# Learned estimates of DFT results for real and hypothetical materials (not simulated directly)

Ba0.5Sr0.5Hf0.5Sn0.5O3/KTaO3 on PbZrO3(001); an ML model of a dielectric-dependent hybrid+SOC (remark: this method failed a lab check); valence band offset (Ba0.5Sr0.5Hf0.5Sn0.5O3 relative to KTaO3) -0.6 eV